Estimated by a model fitted to DFT

Crystal, Symmetry, Case, Method, Remark, Result
β-Ga₂O₃, -, Ti incorporated on the Ga sublattice adjacent to a vanadium interstitial, ML-estimated HSE, -, binding energy (positive if they attract) (Ti_Ga(+1) + vanadium_i(+1) → Ti_Ga–vanadium_i(+2)) -0.17 eV
zinc-blende SiGe, F-43m, "substitutional Pd on the Si sublattice next to an extra, interstitial Cr atom, an ordered alloy", ML-estimated HSE06, -, binding energy of the -1 complex 1.03 eV
C, Fd-3m, single Ge atom replacing C and F at a site normally held by C on neighbouring sites, ML-HSE06, -, E_B (neutral) 2.65 eV
baddeleyite (ZrO2), -, Sc_Zr substitutional defect adjacent to the B_Zr substitutional defect, ML-HSE06, -, neutral binding energy 1.06 eV
4H-SiC, -, substitutional tin on the silicon sublattice paired with a Zn_C substitution, surrogate HSE06, shallow levels aren't counted, -1/-2 thermodynamic level below the CBM 1.18 eV
GeO2, P42/mnm, "interstitial Sb diffusion, rutile, charge +3", estimated HSE06, -, migration energy 1.92 eV
bulk 2H-WSe2, -, one Mo atom in place of a host W atom as a nearest neighbour of a single C interstitial, estimated HSE06, -, binding energy in the neutral charge state 0.19 eV
rhombohedral LaAlO3, -, interstitial Fe atom with charge +3, ML-estimated r2SCAN, -, diffusion barrier 2.01 eV